# Estimates from a network trained on simulations for materials that may not exist (not first-principles results)

TiGa3 deposited on Si(110), with segregated Ge | ML-r2SCAN with HSE06 band edges (remark: this method failed a lab check) | n-type Schottky barrier 0.4 eV
Mo3S4 deposited on Si(110) | ML-r2SCAN with HSE06 band edges (remark: this method failed a lab check) | n-type Schottky barrier 0.3 eV